Estimated by a model fitted to DFT

Within estimated HSE06, interstitial O as a nearest neighbour of Al at a site normally held by O in α-Al2O3 is found to have a binding energy for all-neutral constituents of 4.47 eV.

A single Te atom replacing Ge with F at a site normally held by Ge as its nearest neighbour in diamond-cubic Ge (space group Fd-3m) was studied in ML-HSE06, where its pair binding energy (F_Ge(-1) + Te_Ge(+2) + e⁻ → F_Ge–Te_Ge(0)) equals 2.04 eV.

Within surrogate HSE06, substitutional Sc on the Zn site paired with Si on the Zn sublattice at nearest-neighbour distance in zinc-blende ZnSe is found to have a binding energy for Sc_Zn(+1) + Si_Zn(+2) → Sc_Zn–Si_Zn(+3) of -0.6 eV.

Within ML-HSE06, the 1NN complex of the As-on-Y substitution with an interstitial Cl atom in cubic Y2O3 (space group Ia-3) is found to have a binding energy for As_Y(+2) + Cl_i(-1) → As_Y–Cl_i(+1) of 1.5 eV.

Within ML-HSE06, the 1NN complex of one Cr atom in an interstitial position with the Be-on-B substitution in cubic BN is found to have a pair binding energy (Be_B(-1) + Cr_i(0) → Be_B–Cr_i(-1)) of 0.62 eV.

Within estimated HSE06, the nearest-neighbour pair of a single Mg atom replacing C and Te on the C sublattice in diamond (C) is found to have a binding energy at E_F = the valence band's top of 2.93 eV.

Zr occupying one Si site immediately neighbouring one P atom in place of a host N atom in beta-Si3N4 was studied in surrogate HSE06, where its binding energy (positive if they attract) (P_N(+2) + Zr_Si(0) → P_N–Zr_Si(+2)) equals 0.92 eV.

Within ML-HSE06, N on O's site next to Re on Sn's site in rutile SnO2 (space group P42/mnm) is found to have a pair binding energy for a Fermi level at mid-gap of 1.18 eV.

Within ML-predicted HSE06, the nearest-neighbour pair of substitutional Mo on the C site and In substituting for Si in 4H-SiC is found to have a neutral complex dissociation energy of 2.68 eV.

Within ML-estimated HSE06, the Y_Al-Co_i pair in w-AlN is found to have a fixed-charge binding energy (q = +2) of 0.27 eV.

Te on O's site next to interstitial vanadium (V, which isn't a vacancy) in alpha-quartz GeO2 (space group P3121) was studied in ML-estimated HSE06 hybrid DFT, where its binding energy (Fermi level at the host's own trapped hole's level, positive = bound) equals -1.61 eV.

Within ML-HSE06, Si at a site normally held by La in the first coordination shell of Cu on the Al sublattice in rhombohedral LaAlO3 is found to have a binding energy of the +1 complex of 0.8 eV.

A nearest-neighbor pair of a V_As vacancy and substitutional Ba on the B sublattice in cubic BAs (space group F-43m) was studied in ML-HSE06, where its binding energy of the 0 complex equals 3.73 eV.

Within ML-predicted HSE06, Ti on W's site next to interstitial K in bulk 2H-WSe2 is found to have an energy gain upon Ti_W(-2) + K_i(+1) → Ti_W–K_i(-1) of 0.84 eV.

Within ML-estimated HSE06, Nb on the Ti sublattice immediately neighbouring Si at a site normally held by Sr in tetragonal SrTiO3 is found to have a pair binding energy for a Fermi level at the conduction band's bottom of 0.05 eV.

A nearest-neighbor pair of interstitial Cl and Zr at a La site in hexagonal La2O3 was studied in estimated HSE06, where its binding energy (positive if they attract) (Zr_La(+1) + Cl_i(+2) → Zr_La–Cl_i(+3)) equals 0.37 eV.

Within ML-estimated HSE06, a Hf atom occupying an In site paired with interstitial Cu in bixbyite In2O3 is found to have a neutral binding energy of -0.25 eV.

Ga at a Si site paired with a Cr interstitial in α-quartz SiO2 was studied in ML-predicted HSE06, where its binding energy (Fermi level at the valence band's top) equals 1.5 eV.

Within ML-HSE06, the Si vacancy adjacent to substitutional Nb on the Si site in sinoite (Si2N2O) is found to have a binding energy for all-neutral constituents of 2.99 eV.

Substitutional Fe on the Ga site adjacent to the Fe_i defect in β-Ga2O3 was studied in estimated HSE06, where its binding energy (positive if they attract) (Fe_Ga(0) + Fe_i(+1) → Fe_Ga–Fe_i(+1)) equals 0.26 eV.

Within surrogate HSE06, C at a site normally held by S directly beside interstitial K in tungstenite (WS2) (space group P63/mmc) is found to have a binding energy evaluated at the conduction band's bottom of 1.41 eV.

O substituting for As beside In substituting for Al in zinc-blende AlAs (space group F-43m) was studied in surrogate HSE06, where its equilibrium binding energy at the valence band's top equals 0.43 eV.

N replacing an O atom next to a Co interstitial in ceria (CeO2) (space group Fm-3m) was studied in surrogate HSE06, where its binding energy associated with N_O(+4) + Co_i(+3) → N_O–Co_i(+7) equals -1.07 eV.

Within ML-HSE06, interstitial Cr and the N_O substitutional defect on neighbouring sites in cuprite Cu2O is found to have a complex binding energy with E_F at mid-gap of 1.44 eV.